Rough figures, taken from calculations and perturbed at random

formula, symmetry, system, theory, remark, result
ZnO, -, H_i–V_O center, approximate HSE06, the atom fills the vacancy, "pairing energy (neutral defects, positive = bound) 0.64 eV"
bixbyite In2O3, Ia-3, "migration of the bromine interstitial, charge state +1", approximate HSE06, -, barrier to long-range migration in three dimensions 1.04 eV
Si, -, Zn_Si–S_Si center, approximate HSE06, -, "pairing energy (S_Si⁺¹ + Zn_Si⁻¹ -> (S_Si-Zn_Si)⁰, positive = bound) 2.84 eV"
wurtzite AlN, P63mc, Ga on Al's site next to O on N's site, approximate HSE06, -, "pairing energy (neutral defects, positive = bound) 1.14 eV"
tetragonal TiSrO3, I4/mcm, "migration of the arsenic interstitial, charge state +5", approximate HSE06, -, barrier to long-range migration in three dimensions 1.72 eV
quartz (SiO2), P3221, Mg_Si–C_O center, approximate HSE06, -, "pairing energy (C_O⁰ + Mg_Si⁻¹ -> (C_O-Mg_Si)⁻¹, positive = bound) 1.62 eV"
cubic Y2O3, Ia-3, V_O–V_O center, approximate HSE06, at or just beyond a band edge in HSE06, transition level ε(-1/-3) measured from the VBM 5.61 eV
ordered ferroelectric Hf0.5Zr0.5O2, Pc, "migration of the argon interstitial, charge state 0", approximate r²SCAN, "r2SCAN's barrier changed by -0.35 eV from the smaller supercell to the larger, so it may not be converged in the cell's size", migration energy (E_m) parallel to [0 0 1] 2.15 eV
monoclinic HfO2, P21/c, Al on Hf's site next to Ca on Hf's site, approximate HSE06, -, "pairing energy (Al_Hf⁻¹ + Ca_Hf⁻² -> (Al_Hf-Ca_Hf)⁻³, positive = bound) -0.11 eV"
GaP, -, Te_P–Si_Ga center, approximate HSE06, -, "pairing energy (Fermi energy at the valence band edge, positive = bound) -0.57 eV"
GaAs, -, Mg_Ga–Ga_As center, approximate HSE06, -, "pairing energy (neutral defects, positive = bound) 0.77 eV"
β-Si3N4, -, V_Si–O_N center, approximate HSE06, O_N–v_Si can rearrange into a lower defect; v_Si(-4) may not be converged; v_Si can rearrange into a lower defect, "pairing energy (O_N⁺¹ + V_Si⁻⁴ -> (O_N-V_Si)⁻³, positive = bound) 4.9 eV"
4H-SiC, P63mc, vanadium-for-silicon substitution adjacent to a sulfur-for-carbon substitution, approximate HSE06, -, "pairing energy (S_C⁺² + vanadium_Si⁰ -> (S_C-vanadium_Si)⁺², positive = bound) 0.66 eV"
ZnGaInO4, P2/m, "V_In–N_O center, an ordered alloy", approximate HSE06, N_O–v_In(+4) may not be converged; N_O–v_In(+2) may not be converged, transition level ε(+4/+2) measured from the VBM 0.63 eV
hexagonal La2O3, P-3m1, Si on La's site next to interstitial O, approximate HSE06, -, "pairing energy (Si_La⁺¹ + O_i⁺¹ -> (Si_La-O_i)⁺², positive = bound) 0.13 eV"
ZnTe, -, H_i–V_Zn center, approximate HSE06, -, "pairing energy (V_Zn⁻¹ + H_i⁺¹ -> (V_Zn-H_i)⁰, positive = bound) 0.99 eV"